{"formula": "Ca3Sb2Te2S4", "sg": "R-3m, No. 166", "xc": "ML-HSE06", "electronic permittivity": 9.2}